## Na₂SbF₈ [C2/m]
ML-r²SCAN+rVV10 results
enthalpy of formation: -2.52 eV/atom